Machine-learning estimates, not calculations

Within ML-predicted r2SCAN+rVV10, a CaAg(010)/Nb5N6(0001) junction is found to have an ideal work of separation (W_sep) of 2.15 J/m^2.

Fd-3m Fe3O4(100) on Cmme Pb2OClF(111) was studied in ML-predicted r2SCAN+rVV10 (remark: this method failed a lab check: work of separation), where its ideal work of separation (W_sep) equals 0.85 J/m^2.

Within ML-predicted r2SCAN+rVV10, a ZrB2(0001)/BeTe(111)B junction (remark: this method failed a lab check: work of separation) is found to have an ideal work of separation (W_sep) of 1.95 J/m^2.

Within ML-predicted r2SCAN+rVV10, a TiAl3(112)/trigonal La2O3(01-11) junction (remark: this method failed a lab check: work of separation) is found to have an ideal work of separation (W_sep) of 1.22 J/m^2.

Within ML-predicted r2SCAN+rVV10, P6322 Ni3N(10-11) on Fm-3m SrSe(100) (remark: this method failed a lab check: work of separation) is found to have an ideal work of separation (W_sep) of 1.42 J/m^2.

an YB6(110)/TaGe2(10-10) junction was studied in ML-predicted r2SCAN+rVV10, where its ideal work of separation (W_sep) equals 3.01 J/m^2.

a W2C(010)/Pb(100) junction was studied in ML-predicted r2SCAN+rVV10, where its ideal work of separation (W_sep) equals 2.29 J/m^2.

Within ML-predicted r2SCAN+rVV10, a PtIn2(110)/LaZn(110) junction is found to have an ideal work of separation (W_sep) of 2.14 J/m^2.

a ScAl3(100)/HoTe(100) junction was studied in ML-predicted r2SCAN+rVV10, where its ideal work of separation (W_sep) equals 1.27 J/m^2.

a Nb5Si3(100)/CoSn2(101) junction was studied in ML-predicted r2SCAN+rVV10, where its ideal work of separation (W_sep) equals 2.82 J/m^2.

Within ML-predicted r2SCAN+rVV10, a NiTe2(0001)/Pd3Te2(110) junction is found to have an ideal work of separation (W_sep) of 1.04 J/m^2.

an YSi(010)/TaS2(0001) junction was studied in ML-predicted r2SCAN+rVV10, where its ideal work of separation (W_sep) equals 2.35 J/m^2.